Surrogate-model predictions

According to surrogate r2SCAN+rVV10, I4/mmm ZrH2(101)/I4/m Ti5Se4(110) has an ideal work of separation of 1.3 J/m². According to surrogate r2SCAN+rVV10, P-3m1 Ta2C(10-10)/I41md NbP(001) has an ideal work of separation of 5.2 J/m². At the surrogate r2SCAN+rVV10 level, P-4m2 InGaAs2(100) [zincblende (110)]/Fd-3m CoCr2O4(110) shows an ideal work of separation of 1.3 J/m². According to surrogate r2SCAN+rVV10, Fd-3m LiGa(110)/P63/mmc NiAs(10-11) has an ideal work of separation of 1.9 J/m². According to surrogate r2SCAN+rVV10, C2/m TiO(001)/Fm-3m Ag(100) has an ideal work of separation of 1.7 J/m². At the surrogate r2SCAN+rVV10 level, P63/mmc Hf(10-10)/Pnma Nb2C(201) shows an ideal work of separation of 4.8 J/m². At the surrogate r2SCAN+rVV10 level, Fm-3m NdTe(100)/Pm-3n Nb3Ge(100) shows an ideal work of separation of 1.9 J/m². According to surrogate r2SCAN+rVV10, Fd-3m NdPt2(110)/Fd-3m Ge(100) (remark: this method failed a lab check: work of separation) has an ideal work of separation of 2.7 J/m². At the surrogate r2SCAN+rVV10 level, the Al3Sc(111)/BaF2(110) interface (remark: this method failed a lab check: a work of adhesion's change between two substrates) shows an ideal work of separation of 0.6 J/m². According to surrogate r2SCAN+rVV10, R-3m AgScO2(01-12) on R-3m RbTmS2(10-11) has an ideal work of separation of 0.7 J/m². At the surrogate r2SCAN+rVV10 level, Pbca PdSe2(001)/F-43m AlAs(100) shows an ideal work of separation of 0.6 J/m². At the surrogate r2SCAN+rVV10 level, I4/mmm La2BiO2(103)/P4/mmm FePd(101) shows an ideal work of separation of 1.6 J/m².